crystal, symmetry, theory, effective mass of electrons [m₀]
Tl2MoF6, P-3m1, ML-r2SCAN+U, 20
Ca2NCl (calcium nitride chloride), C2/m, ML-r2SCAN+rVV10, 0.6
Cs4Sb3Te3As2, Pnma, ML-r2SCAN+rVV10, 1.1
Ca2RuF8, P6_322, ML-r2SCAN, 33
GaMoO4, P2_1/c, ML-r2SCAN+U, 2.0
SrLaAgSe3, Cmcm, ML-r2SCAN+rVV10, 0.8
MnSb2Se4, C2/m, ML-r2SCAN+rVV10, 0.4
TlCuTe, P4/nmm, ML-r2SCAN, 0.22
Sr2AlNbO6 (strontium aluminum niobate), P2_1/c, ML-r2SCAN+U, 1.3
SrGeBr4, C2, ML-r2SCAN+rVV10, 0.7
C7H18N2, Cmc2_1, ML-r2SCAN+rVV10, 1.5
Cs2KAs2Br9, P321, ML-r2SCAN+rVV10, 0.5
Ca3ZnSb4O14, C2/c, ML-r2SCAN, 0.4
YGeO3, P-31m, ML-r2SCAN, 0.5
GaMnO(BO3), Pnma, ML-r2SCAN+U, 0.4
Ca2Rh3O8, C2/m, ML-r2SCAN, 6
BiIn2GaS6, P2_1/m, ML-r2SCAN+rVV10, 0.5
Mg4Ta2Co5H2O18, R-3m, ML-r2SCAN+U, 6
KLiSrCl4, P2_1/m, ML-r2SCAN+rVV10, 0.5
CrSi3(PO4)6, P1, ML-r2SCAN+U, 16
CsCaMn7Tc3Cl29, P-1, ML-r2SCAN+U+rVV10, 17
ZrTi3W8O32, C2/c, ML-r2SCAN, 1.6
KBa4B3N6, Im-3m, ML-r2SCAN, 0.5
Li2NbMoS4, P-6m2, ML-r2SCAN, 0.9